Surrogate-model predictions for real and hypothetical materials

[ML-r2SCAN] hafnium (P63/mmc), isolated Bi impurity: heat of solution with respect to the pure elemental solute = -0.2 eV
[ML-r2SCAN] fcc copper, isolated Ag impurity: heat of solution with respect to the pure elemental solute = 0.6 eV
[ML-r2SCAN] palladium (Fm-3m), isolated Mn impurity: heat of solution with respect to the pure elemental solute = -1.6 eV
[ML-r2SCAN] Mn (P63/mmc), dilute V solute: heat of solution with respect to the pure elemental solute = -0.3 eV